# A fitted model's guesses (not simulated directly)

When Re in Ta at 700 K is calculated with ML-DFT-r2SCAN, the grain boundary segregation free energy is -0.14 eV.
We ran ML-DFT-r2SCAN on Ti in the Pt matrix (T = 750 K) and found that its grain boundary segregation free energy is 0.03 eV.
When Mn in the Mo matrix (T = 600 K) is calculated with ML-DFT-r2SCAN, the grain boundary segregation free energy is -0.39 eV.
When Tl in W at 600 K is calculated with ML-DFT-r2SCAN, the grain boundary segregation free energy is -1.89 eV.
When Ca in the Ir matrix (T = 500 K) is calculated with ML-DFT-r2SCAN, the grain boundary segregation free energy is -1.52 eV.
When P in the Al matrix (T = 550 K) is calculated with ML-DFT-r2SCAN, the grain boundary segregation free energy is -0.59 eV.
We ran ML-DFT-r2SCAN on Sn in the Ag matrix (T = 500 K) and found that its grain boundary segregation free energy is -0.15 eV.
We ran ML-DFT-r2SCAN on Ti in the Ir matrix (T = 900 K) and found that its grain boundary segregation free energy is -0.19 eV.
When Cl in the Al matrix (T = 450 K) is calculated with ML-DFT-r2SCAN, the grain boundary segregation free energy is -1.41 eV.
We ran ML-DFT-r2SCAN on Tl in the Ru matrix (T = 600 K) and found that its grain boundary segregation free energy is -0.96 eV.
When Ti in the Rh matrix (T = 650 K) is calculated with ML-DFT-r2SCAN, the grain boundary segregation free energy is -0.16 eV.
When B in the Al matrix (T = 550 K) is calculated with ML-DFT-r2SCAN, the grain boundary segregation free energy is -0.82 eV.
When Ir in the Pd matrix (T = 600 K) is calculated with ML-DFT-r2SCAN, the grain boundary segregation free energy is -0.14 eV.
When Cl in Au at 650 K is calculated with ML-DFT-r2SCAN, the grain boundary segregation free energy is -0.52 eV.
We ran ML-DFT-r2SCAN on Ti in the Co matrix (T = 850 K) and found that its grain boundary segregation free energy is -0.35 eV.
When Ti in the Ru matrix (T = 550 K) is calculated with ML-DFT-r2SCAN, the grain boundary segregation free energy is -0.28 eV.
We ran ML-DFT-r2SCAN on Mg in the W matrix (T = 600 K) and found that its grain boundary segregation free energy is -0.77 eV.
We ran ML-DFT-r2SCAN on Bi in the Co matrix (T = 900 K) and found that its grain boundary segregation free energy is -1.05 eV.
When Ta in Ti at 650 K is calculated with ML-DFT-r2SCAN, the grain boundary segregation free energy is -0.21 eV.
When P in the Al matrix (T = 450 K) is calculated with ML-DFT-r2SCAN, the grain boundary segregation free energy is -0.61 eV.
We ran ML-DFT-r2SCAN on Hg in Ta at 600 K and found that its grain boundary segregation free energy is -0.50 eV.
We ran ML-DFT-r2SCAN on Ta in the Ni matrix (T = 650 K) and found that its grain boundary segregation free energy is -0.51 eV.
We ran ML-DFT-r2SCAN on I in the Cu matrix (T = 750 K) and found that its grain boundary segregation free energy is -1.27 eV.
We ran ML-DFT-r2SCAN on Rh in the Cu matrix (T = 700 K) and found that its grain boundary segregation free energy is -0.13 eV.